Throughout this document, values are a machine-learned model's estimates of what the named functional would produce, not calculations or measurements. Some random noise has been added.

With surrogate HSE06, the E_bind (energy cost of separating the pair) for neutral pair from neutral constituents for the Ag–Pd complex (Ag_{i}–Pd_{i}) in cassiterite (SnO2) is 0.58 eV.
For reference, the surrogate HSE06 E_bind for neutral pair from neutral constituents (energy released on pairing) for the complex formed by palladium at an interstitial site and tin-site sodium in cassiterite (SnO2) is 5.4 eV.
Next is a defect pair of germanium incorporated on the silicon sublattice and zinc incorporated on the silicon sublattice in 4H-SiC, where surrogate HSE06 puts the complex binding energy for neutral pair from neutral constituents (energy cost of separating the pair) at about 1.0 eV.
In the case of the P-F pair (P_O–F_i) in α-SnO (P4/nmm, No. 129), the complex binding energy (positive if bound) for neutral defects from surrogate HSE06 is 0.84 eV.
Applied to the complex formed by substitutional Ca on the Ti site and the O vacancy in anatase TiO2 (I41/amd), surrogate HSE06 gives the pairing energy for neutral pair from neutral constituents (> 0 is attractive) as 4.5 eV.
Method: surrogate HSE06; property: association energy for neutral pair from neutral constituents (positive means attraction); structure: the Sb_Si-C_i complex in alpha-quartz SiO2; value: about 3.8 eV.
Surrogate HSE06 predicts the binding energy of the complex (isolated defects minus complex) for neutral defects for Cr substituting for Ga complexed with Bi substituting for N in wurtzite gallium nitride (P63mc, No. 186) to be 1.45 eV.
Surrogate HSE06 predicts the pairing energy (neutral pair from neutral constituents, isolated defects minus complex) for the Cu interstitial complexed with the Ag interstitial in 2H-MoS2 to be about 0.3 eV.
For a pair of adjacent defects in monolayer MoS2 comprising germanium on the Mo sublattice and the Se_S substitutional defect, surrogate HSE06 gives the pair binding strength (energy by which the neutral pair lies below its separate neutral constituents) as 0.1 eV.
The surrogate HSE06 value of the pair binding energy (isolated defects minus complex) for neutral defects for a defect pair of As at the Al position and As at the O position in alpha-Al<sub>2</sub>O<sub>3</sub> (R-3c) is 5.5 eV.
The surrogate HSE06 association energy (neutral defects, > 0 is attractive) for the Si-Mg pair (SiCu–MgCu) in cuprite (cuprous oxide) is 1.91 eV.
Question: For the silicon-on-S substitution and oxygen on the S sublattice side by side in monolayer MoS2 (remark: all defects neutral), what is the pairwise binding energy in surrogate HSE06? Answer: 0.5 eV.
Property: pair binding energy (positive = bound) for neutral pair from neutral constituents; system: the Br-Cl pair (Br$_{\mathrm{C}}$–Cl$_{\mathrm{C}}$) in 3C-CSi; surrogate HSE06 value: about -0.3 eV.
This section concerns a single lanthanum atom replacing W as a nearest neighbour of the W vacancy in monolayer WSe2, whose neutral binding energy (referenced to the two isolated neutral defects, positive if pairing is favoured) in surrogate HSE06 is 0.7 eV.
Within surrogate HSE06, the binding energy (positive if they attract) (between neutral defects) for a Li–Zn defect pair (Liᵢ–Zn_Ga) in GaAs comes to about 1.64 eV.
The surrogate HSE06 functional places the binding energy of the complex for neutral pair from neutral constituents (positive if bound) for interstitial N next to interstitial Ni in β-Ga2O3 (C2/m) at 4.2 eV.
For a system consisting of monolayer WS2 containing the palladium adatom and magnesium substituting for W as nearest neighbours, the surrogate HSE06 neutral-state binding energy is about 2.47 eV.
